# Machine-learning estimates for known or invented materials (not simulated directly)

ML-r2SCAN+U+rVV10 run on Cs₂AgCrBr₆ [No. 164] finished: m_h* = 2.08 m₀
ML-r2SCAN+U run on nickel bromate [No. 4] finished: m_h* = 9.3 m₀
ML-DFT (r2SCAN) run on BiAlTiO₅ [No. 156] finished: m_h* = 1.49 m₀
ML-r2SCAN+rVV10 run on TlLuO2 [Pmn21] finished: m_h* = 0.74 m₀
ML-r2SCAN+rVV10 run on AmBrF [No. 129] finished: m_h* = 25.8 m₀
ML-r2SCAN+rVV10 run on CsOsF₈ [No. 129] finished: m_h* = 37 m₀
ML-DFT (r2SCAN) run on Eu₂CuB₄O₁₀ [No. 146] finished: m_h* = 11.0 m₀
ML-DFT (r2SCAN) run on calcium pyroniobate [No. 33] finished: m_h* = 6.5 m₀
ML-r2SCAN+U run on B₂FeP₂O₆ [No. 99] finished: m_h* = 3.13 m₀
ML-r2SCAN+rVV10 run on Na2PbBr6 [Fm-3m] finished: m_h* = 1.78 m₀
ML-DFT (r2SCAN) run on Ac₃MoAsSe₅ [No. 33] finished: m_h* = 1.53 m₀
ML-r2SCAN+U run on LiMg7GeV15O32 [R3] finished: m_h* = 14.8 m₀
ML-r2SCAN+rVV10, averaged at 300 K run on SbO(PO₄) [No. 19] finished: avg. m_h* = 6.5 m₀
ML-DFT (r2SCAN) run on Li2SrSnSe2Te2 [Pmmn] finished: m_h* = 0.67 m₀
ML-DFT (r2SCAN) run on Li₂CeReN₄ [No. 31] finished: m_h* = 19.6 m₀
ML-r2SCAN+U run on ZnIn₂VF₆ [No. 225] finished: m_h* = 17.9 m₀